Formula	Functional	Remark	Energy of formation from the elements [eV per atom]
amorphous In67Zn21Se12 oxide	ML-r2SCAN+rVV10	a learned potential made the glass	-1.73
a-(HfO2)0.93(Al2O3)0.07	ML-r2SCAN+rVV10	a learned potential made the glass	-3.68
a-Ti19B81 (2.058 g/cm3)	ML-r2SCAN+rVV10	a learned potential made the glass	-0.19
a-Al0.55La0.45O0.396N0.736	ML-r2SCAN+rVV10	a learned potential made the glass	-2.13
amorphous Si59Mo41 oxide	ML-r2SCAN+rVV10	a learned potential made the glass	-2.63
a-(SnO2)0.66(ZnO)0.223(MgO)0.102(In2O3)0.015	ML-r2SCAN+rVV10	a learned potential made the glass	-1.81
Co74Zr16Mo10 amorphous alloy	ML-r²SCAN	a learned potential made the glass	0.06
a-Si33Te47Se20	ML-r2SCAN+rVV10	a learned potential made the glass	-0.10
a-(SiO2)0.821(HfO2)0.154(La2O3)0.026	ML-r2SCAN+rVV10	a learned potential made the glass	-3.10
amorphous Ta67Bi24Ti9 oxide	ML-r2SCAN+rVV10	a learned potential made the glass	-2.75
a-Co52Ta6B33P9	ML-r²SCAN	a learned potential made the glass	-0.15
amorphous Fe54Zr39Ga7	ML-r²SCAN	a learned potential made the glass	0.00
amorphous In32Al32Sn32Zn4 oxide	ML-r2SCAN+rVV10	a learned potential made the glass	-2.19
Fe70P30 amorphous alloy (at.%)	ML-r²SCAN	a learned potential made the glass	-0.18
amorphous Sb35Ag49Te16	ML-r2SCAN+rVV10	a learned potential made the glass	0.13
amorphous Ti64Ge25Co11 oxide	ML-r2SCAN+rVV10	a learned potential made the glass	-2.76